Estimated by a model fitted to DFT

Calculations on P63/mmc Cr2AlC(0001) on Fd-3m MgIn2S4(100) with ML-predicted r²SCAN+rVV10 (remark: this method failed a lab check: work of separation) yield a W_sep of 2.61 J m⁻².
With ML-predicted r²SCAN+rVV10, we obtain for TbAs (100) grown on KO (010) (remark: this method failed a lab check: work of separation) a W_sep of 0.73 J m⁻².
Calculations on the interface between Nb (110) and RuSi (110) (caesium chloride structure) with ML-predicted r²SCAN+rVV10 (remark: this method has passed no lab check, and failed one on pairs that react) yield a W_sep of 4.2 J m⁻².
With ML-predicted r²SCAN+rVV10, we obtain for Zr2Se (100) grown on Pt2Si (101) a W_sep of 2.22 J m⁻².
With ML-predicted r²SCAN+rVV10, we obtain for R-3c GaF3(01-12) on Fm-3m Rb2SnCl6(100) a W_sep of 0.27 J m⁻².
Calculations on YZn (110) grown on La2SiO5 (100) with ML-predicted r²SCAN+rVV10 (remark: this method failed a lab check: work of separation) yield a W_sep of 1.39 J m⁻².
With ML-predicted r²SCAN+rVV10, we obtain for YSb (100) grown on rock-salt NbN (100) a W_sep of 1.21 J m⁻².
With ML-predicted r²SCAN+rVV10, we obtain for ThSe (100) grown on SrCaSi (100) (remark: this method failed a lab check: work of separation) a W_sep of 0.62 J m⁻².
With ML-predicted r²SCAN+rVV10, we obtain for MoN (10-10) grown on BaNbO3 (100) a W_sep of 2.77 J m⁻².
Calculations on V3Sn (110) grown on Rb2HgO2 (001) with ML-predicted r²SCAN+rVV10 (remark: this method failed a lab check: work of separation) yield a W_sep of 0.38 J m⁻².
Calculations on NbP (103) grown on TaSi2 (10-10) with ML-predicted r²SCAN+rVV10 yield a W_sep of 2.76 J m⁻².
Calculations on CoSn (10-10) grown on Pb (111) with ML-predicted r²SCAN+rVV10 yield a W_sep of 1.73 J m⁻².
Calculations on AgAlS2 (101) grown on cubic CdS (110) with ML-predicted r²SCAN+rVV10 yield a W_sep of 0.91 J m⁻².
With ML-predicted r²SCAN+rVV10, we obtain for InSe (0001) (P-6m2) grown on BaCu2S2 (100) a W_sep of 0.54 J m⁻².
With ML-predicted r²SCAN+rVV10, we obtain for P63/mmc Zr3Al3C5(0001) on Fm-3m Rb2PtCl6(111) (remark: this method failed a lab check: work of separation) a W_sep of 1.6 J m⁻².
Calculations on the interface between Al (001) and BaO-terminated BaSnO3 (001) (cubic perovskite structure) with ML-predicted r²SCAN+rVV10 (remark: this method failed a lab check: a work of adhesion's change between two substrates) yield a W_sep of 1.08 J m⁻².
Calculations on Os (0001) grown on NbAu2 (10-11) with ML-predicted r²SCAN+rVV10 yield a W_sep of 4.29 J m⁻².
With ML-predicted r²SCAN+rVV10, we obtain for the interface between CuZn (110) and LaOBr (001) (matlockite structure) (remark: this method failed a lab check: a work of adhesion's change between two substrates) a W_sep of 0.27 J m⁻².
Calculations on LiI (110) grown on CuInSe2 (110) with ML-predicted r²SCAN+rVV10 yield a W_sep of 0.56 J m⁻².
Calculations on TaN (11-20) (P-6m2) grown on Ge (100) with ML-predicted r²SCAN+rVV10 (remark: this method failed a lab check: work of separation) yield a W_sep of 2.67 J m⁻².
Calculations on TiAl (101) grown on SrCO3 (100) with ML-predicted r²SCAN+rVV10 (remark: this method failed a lab check: work of separation) yield a W_sep of 1.12 J m⁻².
With ML-predicted r²SCAN+rVV10, we obtain for the interface between Re (0001) and YOF (0001) (rhombohedral oxyfluoride structure) (remark: this method failed a lab check: a work of adhesion's change between two substrates) a W_sep of 0.54 J m⁻².
Calculations on Au (111) grown on NiAl (110) with ML-predicted r²SCAN+rVV10 yield a W_sep of 2.75 J m⁻².
Calculations on Ti5Se4 (100) grown on Nb2Se3 (10-1) with ML-predicted r²SCAN+rVV10 yield a W_sep of 0.78 J m⁻².